formula & symmetry & functional & result \\
\hline
CuZnO$_{2}$ & I4$_{1}$/amd & ML-r²SCAN & max. phononic bandgap width 0 cm⁻¹ \\
C$_{16}$H$_{14}$CdN$_{6}$ & P2$_{1}$ & ML-r2SCAN+SOC & electronic band gap at the r2SCAN+SOC level 2.75 eV \\